Approximate values: calculated results with some random noise added.

Within approximate hybrid DFT (HSE06), the pairing energy (positive if bound) for (Hf_Al–N_O)′ from Hf_Al^{×} + N_O′ for Hf on Al's site next to N on O's site in theta-Al2O3 (C2/m) comes to about 0.1 eV.
Approximate r2SCAN with hybrid band edges predicts the valence band lineup (semiconductor measured from the insulator) for amorphous Ga0.7Y0.3O1.5 on GaN (remark: a learned potential made the glass) to be about 0.80 eV.
In the approximate DFT (r2SCAN) description of fluorine replacing oxygen paired with scandium replacing hafnium (F_O–Sc_Hf) in monoclinic HfO2 (P21/c, monoclinic), the pairing energy (positive if bound) for (F_O–Sc_Hf)^{×} from F_O^{•} + Sc_Hf′ is about 0.79 eV.
Approximate r2SCAN with HSE06 band edges | Ir2Si/gallium nitride (000-1) (remark: this method failed its lab check) | p-type Schottky barrier height | 2.87 eV
Within approximate r2SCAN (VASP, relaxed), the segregation energy relative to the bulk for substitutional B on Si site 1, coordinated by 2 Ti and 4 Si, on the film side of the interface between Si and amorphous Ti0.50Si0.50 (wide sample 4) comes to -1.20 eV.
Turning to substitutional C on Ge or Si sites at the Si0.75Ge0.25/Si(001) interface (1.69 × 10¹⁴ atoms per square centimeter) (remark: the alloy is an ordered stand-in), the approximate DFT (r2SCAN) segregation energy from bulk Si0.75Ge0.25 amounts to about -0.1 eV.
The approximate r2SCAN (VASP, relaxed) value of the change in n-type Schottky barrier height for Si-site Sb at the junction of amorphous Ti0.50(Si,Ge)0.50 with Si0.5Ge0.5 (sample no. 21, layer 4, site no. 1, local environment: 1 Ge, 3 Si) is about -0.79 eV.
According to approximate DFT (r2SCAN), the charge-state transition level (3+/-) referenced to the VBM for gallium replacing tin paired with nitrogen replacing oxygen (Ga_Sn–N_O) in rutile SnO2 (remark: Ga_Sn–N_O(+3) has rearranged away from the named sites) equals about 0.4 eV.
According to approximate hybrid DFT (HSE06), the barrier to long-range migration in three dimensions for vacancy-mediated scandium diffusion on the aluminum sublattice in zinc-blende AlAs (F-43m, cubic, -3 charge state) equals about 1.5 eV.
The value we adopt for the approximate r2SCAN (VASP, relaxed) change in n-type Schottky barrier height of C in a void of the film (site 2, with no as neighbours) at a contact of amorphous Ti0.33Si0.67 on Si, sample 4 is about -0.12 eV.
Our approximate r2SCAN+rVV10 with HSE06 band edges estimate of the n-type Schottky barrier height for cubic TiW(100) [bcc (100)] deposited on silica(001) (P41212) (remark: this method failed a lab check: a barrier's change between two metals on one substrate) is 3.2 eV.
For fluorine replacing oxygen paired with titanium replacing magnesium (F_O–Ti_Mg) in periclase (MgO), we find the approximate hybrid DFT (HSE06) charge-state transition level (2+/+) under the CBM to be about 2.1 eV.
With approximate r2SCAN (Ansatz, on VASP's structure), the segregation energy relative to the bulk for the Sn-for-Ge substitution at plane 5, site 8 (1 Ge + 3 Si coordination) in wide sample 2 of the a-Ti0.50(Si,Ge)0.50-on-Si0.5Ge0.5 contact is 0.07 eV.
Method: approximate DFT (r2SCAN); property: highest TS energy among impurity hops; structure: Ru migration by the vacancy mechanism in W (Im-3m, bcc, on W's site, paired with a vacancy of W); value: about 1.7 eV.
For the segregation energy from bulk Si0.5Ge0.5 of interstitial bromine at the interface of Si0.5Ge0.5 grown on (111)-oriented silicon (1.95 × 10¹⁴ atoms per square centimeter) (remark: another sort of site lies lower; the alloy is an ordered stand-in), approximate DFT (r2SCAN) yields 0.1 eV.
[approximate DFT (r2SCAN)] The E_seg per defect for the S-doped Cu Σ9(221) grain boundary (S replacing Cu at the open site) is -0.17 eV.
Q: What is the approximate DFT (r2SCAN) unrelaxed work of adhesion for an Al3Y gate on amorphous hafnium oxide (remark: a learned potential made the glass)? A: about 2.26 J/m2.
For Sc substituting for Al or Ga at the Al0.5Ga0.5As/GaAs(001) interface (1.56 × 10¹⁴ atoms per square centimeter), approximate hybrid DFT (HSE06) gives the segregation energy from bulk Al0.5Ga0.5As as 0.0 eV.
